Machine-learning estimates, not calculations

estimated r²SCAN+rVV10 run on tetragonal RbN3(100) on top of tetragonal Cu2HgSiTe4(103) finished: ideal work of separation = 0.36 J m⁻²
estimated r²SCAN+rVV10 run on Pu2C3-type Y2C3(110) on top of orthorhombic perovskite SrNbO3(100) finished: ideal work of separation = 1.7 J m⁻²
estimated r²SCAN+rVV10 run on Pm-3m KZnF3(100) on F-43m CuI(110) finished: ideal work of separation = 0.25 J m⁻²
estimated r²SCAN+rVV10 run on trigonal NiTe2(0001) on top of MAX-phase Zr2InN(10-10) finished: ideal work of separation = 1.26 J m⁻²
estimated r²SCAN+rVV10 run on R3m BaTiO3(11-20) on I-42d CdSiAs2(110) finished: ideal work of separation = 1.24 J m⁻²
estimated r²SCAN+rVV10 run on body-centered cubic Na(110) on top of CaFe2O4-type SrY2O4(101) (remark: this method failed a lab check: work of separation) finished: ideal work of separation = 0.65 J m⁻²
estimated r²SCAN+rVV10 run on cubic ScAl3(110) on top of CsCl-type YbPd(111) finished: ideal work of separation = 3.17 J m⁻²
estimated r²SCAN+rVV10 run on hexagonal LaZn5(0001) on top of orthorhombic YAlO3(110) (remark: this method failed a lab check: work of separation) finished: ideal work of separation = 1.35 J m⁻²
estimated r²SCAN+rVV10 run on Zn(0001) on a Sn-terminated Ti2SnC(0001) substrate (remark: this method has passed no lab check, and failed one on pairs that react) finished: ideal work of separation = 1.13 J m⁻²
estimated r²SCAN+rVV10 run on oP10-CrB4(001) on top of hexagonal Cr2AlC(0001) finished: ideal work of separation = 5.39 J m⁻²
estimated r²SCAN+rVV10 run on L12 Ni3Si(100) on top of D03 LaMg3(100) finished: ideal work of separation = 3.18 J m⁻²
estimated r²SCAN+rVV10 run on tetragonal SrS2(112) on top of tetragonal Cu2ZnSiTe4(110) finished: ideal work of separation = 0.89 J m⁻²